Machine-learning estimates, not calculations

ML-r2SCAN+rVV10 predicts that RuAl$_2$(101) (Fddd) with a TaON(100) (P2$_1$/c) overlayer has a work of separation of 1.73 J/m2.
ML-r2SCAN+rVV10 predicts that Ag$_3$Sn(001) (Pmmn) with a Co(111) (Fm$\bar{3}$m) overlayer has a work of separation of 2.47 J/m2.